A fitted model's guesses for real and hypothetical materials (not simulated directly).

[ML-r2SCAN+rVV10 with HSE06 band edges] TeO3(12-32) (R-3c) covered by NiMnSb(100) (F-43m) (remark: this method failed a lab check): electron barrier = -0.30 eV
[ML-r2SCAN+rVV10 with HSE06 band edges] RuSi(110) (P213) covered by Ti3AlN(100) (Pm-3m) (remark: this method failed a lab check): electron barrier = 0.41 eV
[ML-r2SCAN+rVV10 with HSE06 band edges] MnS(100) (Fm-3m) covered by HfTe2(0001) (P-3m1) (remark: this method failed a lab check): electron barrier = 2.26 eV
[ML-r2SCAN+rVV10 with HSE06 band edges] Ba2BiSbO6(0001) (R-3) covered by LaSe(100) (Fm-3m) (remark: this method failed a lab check): electron barrier = 0.09 eV
[ML-r2SCAN+rVV10 with HSE06 band edges] K2Se(111) (Fm-3m) covered by Ta(111) (Im-3m) (remark: this method failed a lab check): electron barrier = -0.08 eV
[ML-r2SCAN+rVV10 with HSE06 band edges] Ba3P14(011) (P21/c) covered by Ta4AlC3(0001) (P63/mmc) (remark: this method failed a lab check): electron barrier = 1.17 eV
[ML-r2SCAN+rVV10 with HSE06 band edges] Gd2O3(110) (Ia-3) covered by Fe(110) (Im-3m) (remark: this method failed a lab check; 4f levels left out): electron barrier = 1.60 eV
[ML-r2SCAN+rVV10 with HSE06 band edges] CaWO4(001) (I41/a) covered by CoSi2(110) (Fm-3m) (remark: this method failed a lab check): electron barrier = 1.08 eV